Learned estimates of DFT results for materials that may not exist (not first-principles results):

Task: estimate the ML-r2SCAN+rVV10 result for a (20-23)-oriented surface of Mg(OH)F (magnesium hydroxyfluoride) (P6_3mc) (from the bulk band edges).
Answer: E_vac − E_VBM 7.09 eV

Task: estimate the ML-DFT (r2SCAN) result for NdSe2Ga2 (I4/mmm).
Answer: intrinsic resistivity at 300 K 52 uOhm cm

Q: What does ML-r2SCAN+rVV10 give for a (10-12)-oriented Be4Th2Hf7Cs3 surface (P-3m1)?
A: The γ_surf is 0.49 J m⁻².

Task: estimate the ML-r2SCAN+rVV10 result for YRh2(110) on CaTe(100) (remark: this method failed a lab check).
Answer: W_sep 1.52 J m⁻²

Q: What does ML-DFT (r2SCAN) give for AlTi3As2 (Cmcm)?
A: The unscreened plasma frequency is 2.55 eV.

Task: estimate the ML-DFT (r2SCAN) result for Ir2CuScF12 (R-3) (remark: without LO-TO splitting).
Answer: top zone-centre optical mode 610 cm⁻¹

Q: What does ML-r2SCAN+rVV10 with HSE06 band edges give for carbon incorporated on the phosphorus sublattice (CP) in Ag2Cs4AsP (Amm2) (remark: further charges may be stable)?
A: The (0/−1) thermodynamic transition level above the valence band edge is 1.35 eV.

Q: What does ML-DFT (r2SCAN) give for ScNi4Zn (Cmmm)?
A: The rigidity modulus is 74 GPa.

Task: estimate the ML-r2SCAN+rVV10 result for Cs4Eu2In2GaSb9 (Pmc21).
Answer: E_f -0.65 eV per atom

Task: estimate the ML model of the study of a defect (r2SCAN, against HSE06's band edges) result for Re on Ta's site in NaTaO3 (R3c) (remark: further charges may be stable).
Answer: defect formation energy E_f (E_F at midgap, most favorable chemical potentials) 0.22 eV

Q: What does ML-DFT (r2SCAN) give for CaLaMgGa (F-43m)?
A: The unscreened plasma frequency is 2.85 eV.

Task: estimate the ML-hybrid DFT (HSE06) result for P4TeN6 (Cc).
Answer: high-frequency relative permittivity 4.71

Q: What does ML-r2SCAN+rVV10 give for Zn5Te4S (R3m)?
A: The Tr(κ_L)/3 of the isotopically pure material at 300 K (BTE, r2SCAN functional) is 8.8 W m-1 K-1.

Q: What does ML-RPBE give for the (10-1) surface of MgLaGaO4 (P-1)?
A: The *OH adsorption energy ΔE from RPBE is 1.39 eV.

Q: What does ML-r2SCAN+rVV10 give for BaHfS3 (barium hafnium sulfide) (P4/mbm) (temperature: 300)?
A: The Tr(κ_L)/3 of the isotopically pure material at 300 K (BTE, r2SCAN functional) is 2.12 W m-1 K-1.

Task: estimate the ML-r2SCAN+rVV10 result for Pmn21 Ag3PS4(010) on Fm-3m NbN(100) (remark: this method failed a lab check).
Answer: W_sep 1.06 J m⁻²